melt-quenched amorphous Si–Al–Sc–O (18.8 at.% Si, 14.1 at.% Al, 3.3 at.% Sc and 63.8 at.% O) by ML-DFT (r2SCAN) (remark: a learned potential made the glass) => formation energy per atom -3.04 eV/atom
InxAl1−xAs (x = 0.25)/InAs1−xPx (x = 0.625) heterostructure, strained to InAs (110) by ML-HSE06 + spin-orbit coupling (remark: this method failed a lab check) => conduction band offset (InAs0.375P0.625 relative to In0.25Al0.75As) -0.52 eV
Yb4MnH12Pd (Pmmn) by ML-DFT (r2SCAN) (remark: without LO-TO splitting) => top zone-centre optical mode 1724 1/cm
ordered Hg0.5Cd0.5S (Pmn21) by ML-r2SCAN+rVV10 (remark: without LO-TO splitting) => top zone-centre optical mode 300 1/cm